Approximate values from a learned model for possibly hypothetical materials (not calculations).

When Im-3m Nb(110) on Pa-3 PtP2(110) is calculated with ML-r²SCAN+rVV10 with HSE06 band edges (remark: this method failed a lab check), the electron barrier is 1.0 eV.
When a hexagonal NbN(10-10)/NbO2(101) Schottky contact is calculated with ML-r²SCAN+rVV10 with HSE06 band edges (remark: this method failed a lab check), the electron barrier is 0.5 eV.
When P63/mcm Hf5Al3N(10-11) on Cmcm InPO4(011) is calculated with ML-r²SCAN+rVV10 with HSE06 band edges (remark: this method failed a lab check), the electron barrier is 0.8 eV.
We ran ML-r²SCAN+rVV10 with HSE06 band edges on Fm-3m Pd(110) on P-4m2 Si3Sn(112) [diamond structure (110)] (remark: this method failed a lab check) and found that its electron barrier is 0.4 eV.
When Fd-3m YRh2(100) on F-43m BP(110) is calculated with ML-r²SCAN+rVV10 with HSE06 band edges (remark: this method failed a lab check), the electron barrier is 1.3 eV.
We ran ML-r²SCAN+rVV10 with HSE06 band edges on a ScSe(100)/In4Sn3O12(100) Schottky contact (remark: this method failed a lab check) and found that its electron barrier is -0.8 eV.
We ran ML-r²SCAN+rVV10 with HSE06 band edges on a Ti2AlC(0001)/Ba2ZnN2(001) Schottky contact (remark: this method failed a lab check) and found that its electron barrier is 0.7 eV.
When a Rh2P(100)/SiSe2(010) Schottky contact is calculated with ML-r²SCAN+rVV10 with HSE06 band edges (remark: this method failed a lab check), the electron barrier is 1.2 eV.
We ran ML-r²SCAN+rVV10 with HSE06 band edges on I4/mmm NbGa3(101) on P-62m NaO(10-10) (remark: this method failed a lab check) and found that its electron barrier is 1.3 eV.
When an YZn(110)/HfO2(001) [Pbca] Schottky contact is calculated with ML-r²SCAN+rVV10 with HSE06 band edges (remark: this method failed a lab check), the electron barrier is 1.2 eV.
When an Al(110)/Cu2CdGeTe4(001) Schottky contact is calculated with ML-r²SCAN+rVV10 with HSE06 band edges (remark: this method failed a lab check), the electron barrier is 0.1 eV.
We ran ML-r²SCAN+rVV10 with HSE06 band edges on a NbO(100)/CaF2(111) Schottky contact (remark: this method failed a lab check) and found that its electron barrier is 2.1 eV.
When a NiAl(110)/CaGa2As2(10-14) Schottky contact is calculated with ML-r²SCAN+rVV10 with HSE06 band edges (remark: this method failed a lab check), the electron barrier is 0.8 eV.
We ran ML-r²SCAN+rVV10 with HSE06 band edges on a LaGa2(0001)/YScO3(100) Schottky contact (remark: this method failed a lab check) and found that its electron barrier is 1.8 eV.
When P63/mcm Zr5Al3C(0001) on Fm-3m CoO(100) is calculated with ML-r²SCAN+rVV10 with HSE06 band edges (remark: this method failed a lab check), the electron barrier is 2.0 eV.
When a LaB6(111)/Sc2O3(100) Schottky contact is calculated with ML-r²SCAN+rVV10 with HSE06 band edges (remark: this method failed a lab check), the electron barrier is 1.5 eV.
We ran ML-r²SCAN+rVV10 with HSE06 band edges on a δ-NbN(100)/BaPdS2(110) Schottky contact (remark: this method failed a lab check) and found that its electron barrier is 0.0 eV.
We ran ML-r²SCAN+rVV10 with HSE06 band edges on a WSi2(110)/Cu2HgSiS4(110) Schottky contact (remark: this method failed a lab check) and found that its electron barrier is 0.6 eV.
When an YSe(100)/YScO3(100) Schottky contact is calculated with ML-r²SCAN+rVV10 with HSE06 band edges (remark: this method failed a lab check), the electron barrier is 1.7 eV.
When a Gd2BiO2(103)/Lu2SiO5(20-1) Schottky contact is calculated with ML-r²SCAN+rVV10 with HSE06 band edges (remark: this method failed a lab check; 4f levels left out), the electron barrier is 2.2 eV.
When an Ir(111)/ThOS(001) Schottky contact is calculated with ML-r²SCAN+rVV10 with HSE06 band edges (remark: this method failed a lab check), the electron barrier is 0.0 eV.
We ran ML-r²SCAN+rVV10 with HSE06 band edges on a NiS(02-21)/SiO2(001) [I-42d] Schottky contact (remark: this method failed a lab check) and found that its electron barrier is 4.0 eV.
When a Hf2Si(211)/PbI2(0001) [4H polytype] Schottky contact is calculated with ML-r²SCAN+rVV10 with HSE06 band edges (remark: this method failed a lab check), the electron barrier is -0.2 eV.
We ran ML-r²SCAN+rVV10 with HSE06 band edges on Fm-3m Al(111) on P-3m1 La2O2Se(0001) (remark: this method failed a lab check) and found that its electron barrier is 0.8 eV.
We ran ML-r²SCAN+rVV10 with HSE06 band edges on a Pd(111)/KMgF3(100) Schottky contact (remark: this method failed a lab check) and found that its electron barrier is 4.9 eV.
We ran ML-r²SCAN+rVV10 with HSE06 band edges on a Ta(110)/SrMoO4(001) Schottky contact (remark: this method failed a lab check) and found that its electron barrier is 0.6 eV.
When Fm-3m Pt(111) on P6/mmm Li3N(10-10) is calculated with ML-r²SCAN+rVV10 with HSE06 band edges (remark: this method failed a lab check), the electron barrier is 0.9 eV.
When Fm-3m ScSb(100) on R-3 MgPdF6(21-3-2) is calculated with ML-r²SCAN+rVV10 with HSE06 band edges (remark: this method failed a lab check), the electron barrier is 0.7 eV.
When a Mo5Si3(110)/Ba3As2O8(0001) Schottky contact is calculated with ML-r²SCAN+rVV10 with HSE06 band edges (remark: this method failed a lab check), the electron barrier is 1.5 eV.
We ran ML-r²SCAN+rVV10 with HSE06 band edges on a FeCo(110)/GdScO3(001) Schottky contact (remark: this method failed a lab check; 4f levels left out) and found that its electron barrier is 2.8 eV.
When a ScSe(100)/LaNbO4(010) Schottky contact is calculated with ML-r²SCAN+rVV10 with HSE06 band edges (remark: this method failed a lab check), the electron barrier is 0.4 eV.
When a RuAl(110)/Bi12SiO20(110) Schottky contact is calculated with ML-r²SCAN+rVV10 with HSE06 band edges (remark: this method failed a lab check), the electron barrier is 1.3 eV.